Surrogate-model predictions

## 4H-SiC, Bi-on-Si substitution adjacent to a F-on-C substitution (Bi_Si–F_C)
ML-predicted HSE06 hybrid DFT results
pair binding energy (Bi_Si⁻ + F_C⁺ ⇌ (Bi_Si–F_C)⁰, positive means attraction): 2.5 eV

## theta-Al2O3 in C2/m, Si on Al's site next to interstitial Li
surrogate HSE06 hybrid DFT results
pair binding energy (neutral defects, positive means attraction): 1.83 eV

## o-HfO₂ in Pca2₁, Ti-on-Hf substitution adjacent to vanadium at an interstitial site
surrogate HSE06 hybrid DFT results
pair binding energy (Ti_Hf⁻ + vanadiumᵢ⁻ ⇌ (Ti_Hf–vanadiumᵢ)²⁻, positive means attraction): 0.55 eV

## GaN, Fe at an interstitial site adjacent to H at an interstitial site (Feᵢ–Hᵢ)
surrogate HSE06 hybrid DFT results
pair binding energy (neutral defects, positive means attraction): 1.62 eV

## ordered Hf₀.₅Zr₀.₅O₂ in Pc, Co at an interstitial site adjacent to interstitial O (Coᵢ–Oᵢ), long-range-ordered alloy
ML-HSE06 hybrid DFT results
pair binding energy (E_F = E_v + E_g/2, positive means attraction): 1.03 eV

## α-quartz SiO₂ in P3₂21, P-on-O substitution adjacent to a Zr-on-Si substitution (P_O–Zr_Si)
estimated HSE06 hybrid DFT results
pair binding energy (n-type limit, E_F = E_c, positive means attraction): 0.2 eV